Values estimated by a neural network for real and hypothetical materials

[ML-HSE06 with spin–orbit coupling] Ge0.90625Sn0.09375–Ge0.75Si0.25 heterointerface, strained to Ge (110) (remark: this method failed a lab check): hole barrier from the first layer into the second = 0.31 eV
[ML-r2SCAN+rVV10] Cu (001)/Sn-terminated orthorhombic perovskite-structured SrSnO3 (010) (remark: this method failed a lab check): work of separation = 1.74 J/m²
[ML-r2SCAN] YPd2Pb in Fm-3m, cubic: plasma frequency = 5.00 eV
[ML-r2SCAN with HSE06 band edges] y-YPS, C substitutional on O, growth conditions giving the lowest defect formation energy (remark: further charges may be stable): formation energy with Fermi level in mid gap = 3.99 eV
[ML-r2SCAN+rVV10 with HSE06 band edges] F-43m LiAlSi (100) grown on Fd-3m La2Hf2O7 (110): valence offset (film less substrate) = 4.13 eV
[ML-r2SCAN+rVV10] Pt (111)/cubic perovskite-structured KMgF3 (110) (remark: this method failed a lab check): work of separation = 0.55 J/m²
[ML-r2SCAN+rVV10] two-layer CdAsTe3 (remark: this method failed a lab check): work of separation = 0.313 J/m²
[ML-HSE06] yttrium orthoscandate in C2/m, monoclinic, (001)-oriented surface, from the bulk band edges: ionization energy = 6.65 eV
[ML-r2SCAN] HfZrAuZn in Amm2, orthorhombic: plasma frequency = 3.54 eV
[ML-HSE06] Be3SiO4 in C222, orthorhombic: estimated band gap = 2.71 eV
[ML-RPBE] HfPd12Ge3 in P4/mmm, (114) surface: adsorption energy of OH by RPBE = -0.54 eV
[ML-RPBE] NiAu3 in Pm-3m, cubic, (100)-oriented surface: adsorption energy of O by RPBE = 1.93 eV
[ML-r2SCAN+rVV10] P6_3/mmc LiO (10-12)/Ia-3 Gd2O3 (110) interface (remark: this method failed a lab check): work of separation = 1.56 J/m²
[ML-r2SCAN] melt-quenched amorphous Si0.6Sc0.4O1.8 (remark: a learned potential made the glass): static dielectric constant = 8.1
[ML-r2SCAN] Ca2LaAsO6 in P1, temperature: 300: mean lattice thermal conductivity with one isotope of each element at 300 K by the Boltzmann equation in r2SCAN = 2.65 W/(m K)
[ML-r2SCAN] Y5I9O30 in P-3m1, trigonal: mean linear thermal expansion at 300 K = 10.5 ppm/K
[ML-r2SCAN+rVV10] palladium in P6_3/mmc, hexagonal, dilute Ge dopant: heat of solution from its element = -1.43 eV
[ML-HSE06] zinc germanium dinitride in Pna2_1, orthorhombic, Fe substitutional on Ge (remark: further charges may be stable): transition level above valence band (0/-1) = 1.13 eV
[ML-HSE06] Rb2NaPuCl6 in Fm-3m, cubic: estimated band gap = 3.64 eV
[ML-r2SCAN] V5Si2As in I4/mcm, tetragonal, (310)-oriented surface: surface energy = 2.28 J/m2
[ML-DD-r2SCANH with spin-orbit coupling] K5Mo4LuO16 in P1, triclinic: estimated band gap = 7.48 eV
[ML-r2SCAN, quasi-harmonic to first order] BiAs3O6 in P4_332, cubic: mean linear thermal expansion at 300 K by r2SCAN = 18.4 10⁻⁶/K
[ML-r2SCAN] Ba2Pt3O8 in R-3m, rhombohedral (remark: without LO-TO splitting): highest zone-center phonon frequency = 604 cm-1
[ML-HSE06] YTmIn2Se2S4 in R3m: formation energy = -1.45 eV/atom